Approximate values: calculated results with some random noise added.

In approximate r²SCAN, the 3D migration barrier associated with antimony diffusing interstitially in zinc telluride (singly positive) is 0.49 eV.
Note that the approximate r²SCAN+rVV10 with HSE06 band edges valence-band offset (film minus the substrate) for tetragonal HfO2(001)/Si3Ge(110) [diamond structure (100)] is -4.88 eV.
The short answer is that the approximate r²SCAN+rVV10 with HSE06 band edges conduction-band offset (top layer minus the bottom layer) for the GeI2/MoS2 vdW heterojunction is about 0.26 eV.
For a system consisting of Vac_Hf-mediated Ta_Hf diffusion in monoclinic hafnia (triply negative), the approximate r²SCAN upper-bound migration energy Em parallel to the (1 0 0) plane is about 3.7 eV.
Entry for the MgAl2S4/Sb2Te3 vdW heterojunction: approximate r²SCAN+rVV10 with HSE06 band edges conduction-band offset (top layer minus the bottom layer) = about 1.2 eV.
Method: approximate r²SCAN+rVV10 with HSE06 band edges; property: valence-band offset (bottom layer minus the top layer); structure: WSeS on PtTe2 (remark: this method failed a lab check: barrier for holes); value: 1.56 eV.
Note on Al replacing Ge at site 6 of an amorphous Ti0.33(Si,Ge)0.67 film in contact with Si0.5Ge0.5 (sample 3, coordination: 3 Ti, 1 Ge, 2 Si): energy change on segregation from the bulk with approximate r²SCAN (Ansatz, unrelaxed, k points: 4) is about -0.34 eV.
With exchange and correlation described by approximate r²SCAN, the segregation energy at the most favourable site for Pt alloyed with W (T = 750 K) is -0.17 eV.
In the approximate HSE description of a hydrogen–vacancy defect pair (H_i–Vac_N) in aluminum nitride (remark: the atom fills the vacancy), the (0/+2) thermodynamic transition level below the conduction band edge is about 2.82 eV.
Using approximate HSE, we find that the interfacial interstitial energy relative to the main interface site for H as an interstitial at the interface of InAs on GaSb(001) (1.33×10¹⁴ per cm²) is 0.1 eV.
